# Predictions of a model fitted to DFT for materials that may not exist (not simulated directly)

* LuSb2O6 (P-1, No. 2): ML-r2SCAN+U me* 0.94 m_e
* Mg2InVO6 (Pm, No. 6): ML-r2SCAN+U me* 2.8 m_e
* SnAs2O7 (Pa-3, No. 205): ML-r²SCAN me* 0.41 m_e
* GeV2MoO10 (P4/n, No. 85): ML-r2SCAN+U me* 1.81 m_e
* Hg2As3I (C2/c, No. 15): ML-r2SCAN+rVV10 me* 0.267 m_e
* LuSc3O6 (I212121): ML-r²SCAN me* 1.16 m_e
* Au2GeO3 (P2_12_12_1, No. 19): ML-r²SCAN me* 0.93 m_e
* C4H4AgF4N2AsO (Cmce, No. 64): ML-r2SCAN+rVV10 me* 2.9 m_e
* Y4Mg3S9 (I4_1/amd, No. 141): ML-r²SCAN me* 0.59 m_e
* CsLaS2 (R-3m, No. 166): ML-r2SCAN+rVV10 me* 0.58 m_e
* pyrochlore-type Pd2In2O7: ML-r²SCAN me* 1.24 m_e
* C16F11OCl (C2, No. 5): ML-r2SCAN+rVV10 me* 4.5 m_e
* Hf7ZnSi2O19 (P-1): ML-r²SCAN me* 2.30 m_e
* PbSn(AsO4)2 (C2/m, No. 12): ML-r²SCAN me* 0.52 m_e
* Eu7Ta3Nb3Bi7O36 (R3): ML-r²SCAN me* 35 m_e
* TiOF2 (Pca21): ML-r2SCAN+rVV10 me* 3.9 m_e
* LiUCl4 (I4_1/a, No. 88): ML-r2SCAN+U me* 13.2 m_e
* CaV4O6 (Cmcm, No. 63): ML-r²SCAN me* 5.5 m_e
* AgAuSc2O4 (P1, No. 1): ML-r2SCAN+rVV10 me* 0.86 m_e
* C9H6F3N (P2_1/c, No. 14): ML-r2SCAN+rVV10 me* 5.3 m_e
* C14H19NO4 (P-1, No. 2): ML-r2SCAN+rVV10 me* 8.5 m_e
* LiCu5Al6Te12 (P222_1, No. 17): ML-r²SCAN me* 0.32 m_e
* Rb2Ni2Mo3O12 (P2_13, No. 198): ML-r2SCAN+U me* 24.4 m_e
* KRbGeSe3 (C2/m): ML-r2SCAN+rVV10, without spin-orbit coupling, over all directions me* 0.92 m_e